compound & space group & functional & electron band mass [m_0] \\
\hline
Pb$_{4}$Mo$_{2}$HgFeO$_{12}$ & Pm, #6 & ML-r2SCAN+U & 2.0 \\
Sc$_{4}$NiCaSe$_{8}$ & R3m, #160 & ML-r2SCAN+U & 2.0 \\
Ni$_{3}$Sr$_{4}$O$_{10}$ & Cmce, #64 & ML-r2SCAN & 5 \\
AlTlP$_{2}$S$_{7}$ & C2, #5 & ML-r2SCAN & 1.2 \\
AlBeCdCuS$_{4}$ & P2$_{1}$/c, #14 & ML-r2SCAN, without spin-orbit coupling, over all directions & 0.3 \\
YScO2(O2) & Imma & ML-r2SCAN & 1.2 \\
Cd$_{2}$AlNa$_{2}$CsS$_{5}$ & C2/c, #15 & ML-r2SCAN+rVV10 & 0.3 \\
NbCuO$_{4}$ & I$\bar{4}$, #82 & ML-r2SCAN & 4 \\